Rough figures, taken from calculations and perturbed at random.

For the Si$_{0.5}$Ge$_{0.5}$/Si(111) heterojunction with N on an interfacial Ge or Si site (1.95 x 10^14 cm^-2) (remark: another sort of site lies lower; the alloy is an ordered stand-in), the energy for Ge-site substitution in the Si$_{0.5}$Ge$_{0.5}$ interior with respect to the main interfacial site at the approximate r2SCAN meta-GGA level of theory is 0.26 eV.
At the approximate PBE0 level, the transition level ε(2-/-) measured from the VBM for a F–vacancy defect pair ($\mathrm{F_{O}}$–$\mathrm{V_{La}}$) in rhombohedral lanthanum aluminate is 0.8 eV.
In this work, the pair binding energy (positive means attraction) for neutral pair from neutral constituents for a Sc–vacancy defect pair ($\mathrm{Sc_{Mg}}$–$\mathrm{V_{Mg}}$) in MgO (magnesium oxide) at the approximate HSE06 hybrid DFT level is 6.5 eV.
Method: approximate r2SCAN with HSE06 band edges; property: n-type SBH; structure: ZrCu5 on GaN(000-1) (remark: this method failed its lab check); value: 0.3 eV.
With approximate HSE06 with spin–orbit coupling, the conduction-band edge of AlP above that of Al$_{0.5625}$Ga$_{0.4375}$P for Ga$_{0.4375}$Al$_{0.5625}$P/AlP, strained to AlP (001) is about -0.25 eV.
The table lists the approximate HSE06 hybrid DFT interfacial segregation energy (Si bulk reference) for the Si$_{0.75}$Ge$_{0.25}$/Si(001) heterojunction with Be on an interfacial Ge or Si site (1.69 x 10^14 cm^-2) (remark: the alloy is an ordered stand-in) as about -0.35 eV.
The predicted activation energy for diffusion (E$_a$) for migration of the $\mathrm{Si_{Pt}}$–$\mathrm{V_{Pt}}$ pair in Pt (platinum) (remark: The final single points moved r2SCAN's barrier by -0.10 eV, so it depends on the k-points, or on which electronic state a run finds), using approximate r2SCAN meta-GGA, is about 0.46 eV.
Using approximate r2SCAN+rVV10 with HSE06 band edges, we find that the p-type SBH for C2/m Sr2Ru3O10(100) on Cmc21 SrBi2Ta2O9(110) (remark: this method failed a lab check: a barrier's change between two metals on one substrate) is about 1.5 eV.
